Surrogate-model predictions

estimated r2SCAN+rVV10 gives α-W(110) with a cubic Pd16S7(110) overlayer a separation work of 4.23 J m⁻².
estimated r2SCAN+rVV10 gives a Sr(001) coating on Ti-terminated Ti3AlC2(0001) (312 MAX type) (remark: this method has passed no lab check, and failed one on pairs that react) an ideal work of separation (W_sep) of 1.6 J m⁻².
estimated r2SCAN+rVV10 gives tetragonal ZnSnAs2(110) with a hexagonal MnBi(10-10) overlayer (remark: this method failed a lab check: work of separation) a separation work of 1.27 J m⁻².
estimated r2SCAN+rVV10 gives orthorhombic Nb2C(100) with a Chevrel-phase Mo3Te4(10-11) overlayer a separation work of 2.32 J m⁻².
estimated r2SCAN+rVV10 gives orthorhombic YF3(010) with a tetragonal Ti4O5(001) overlayer (remark: this method failed a lab check: work of separation) a separation work of 0.91 J m⁻².
estimated r2SCAN+rVV10 predicts that rhombohedral Ni3S2(10-11) with a tetragonal CuAu(101) overlayer has a separation work of 1.52 J m⁻².
estimated r2SCAN+rVV10 gives hexagonal V2AlC(0001) with a cubic FeNi3(100) overlayer a separation work of 6.05 J m⁻².
estimated r2SCAN+rVV10 gives tetragonal InGaP2(112) [zincblende (110)] with a cubic VFeSb(110) overlayer a separation work of 2.53 J m⁻².
estimated r2SCAN+rVV10 predicts that La(001) on N-ended Ta2N(11−21) (ε-Fe2N structure) (remark: this method has passed no lab check, and failed one on pairs that react) has an ideal work of separation (W_sep) of 2.5 J m⁻².
estimated r2SCAN+rVV10 predicts that hexagonal SrIn2P2(0001) with a cubic LaSe(100) overlayer (remark: this method failed a lab check: work of separation) has a separation work of 1.43 J m⁻².
estimated r2SCAN+rVV10 gives cubic Ag2O(110) with an ε-GaSe(0001) overlayer a separation work of 0.63 J m⁻².
estimated r2SCAN+rVV10 gives a Ni(111) coating on In2O3(0001) (corundum structure) (remark: this method failed a lab check: a work of adhesion's change between two substrates) an ideal work of separation (W_sep) of 1.58 J m⁻².